Machine-learning estimates, not calculations

ML-predicted r²SCAN+rVV10 gives P63/mmc V2GaC(10-10) on P63mc InN(11-20) (remark: this method failed a lab check: work of separation) a W$_{sep}$ of 1.66 J m-2.
ML-predicted r²SCAN+rVV10 predicts that C15 YRh$_2$(110)/cubic RuAl(110) has a W$_{sep}$ of 4 J m-2.